# Estimates from a network trained on simulations for materials that may not exist (not calculations)

orthorhombic BiSH (Pnma, orthorhombic), 300 K by ML-r2SCAN+rVV10 → isotopically pure lattice thermal conductivity 2.25 W/(m K)
monoclinic Os15NiAs32 (C2/m, monoclinic), temperature: 300 by ML-DFT (r2SCAN) → mean lattice thermal conductivity with one isotope of each element at 300 K by the Boltzmann equation in r2SCAN 17.9 W/(m K)
tetragonal lithium aluminum telluride (I-42d, tetragonal), temperature: 300 by ML-r2SCAN+rVV10 → mean lattice thermal conductivity with one isotope of each element at 300 K by the Boltzmann equation in r2SCAN 7.2 W/(m K)
trigonal InSbSnO6 (P312, trigonal), temperature: 300 by ML-DFT (r2SCAN) → mean lattice thermal conductivity with one isotope of each element at 300 K by the Boltzmann equation in r2SCAN 18.7 W/(m K)
NaCaAlF6 (P321), at 300 K by ML-r2SCAN+rVV10 → isotopically pure lattice thermal conductivity 2.60 W/(m K)
Ca2Y2TaAu3O9 (C2221) by ML-DFT (r2SCAN) → mean lattice thermal conductivity with one isotope of each element at 300 K by the Boltzmann equation in r2SCAN 3.01 W/(m K)
cubic La3Na3Te2O12 (Ia-3d, cubic), temperature: 300 by ML-DFT (r2SCAN) → mean lattice thermal conductivity with one isotope of each element at 300 K by the Boltzmann equation in r2SCAN 3.17 W/(m K)
NiMoO4 (P21/c), temperature: 300 by ML-DFT (r2SCAN) → mean lattice thermal conductivity with one isotope of each element at 300 K by the Boltzmann equation in r2SCAN 4.1 W/(m K)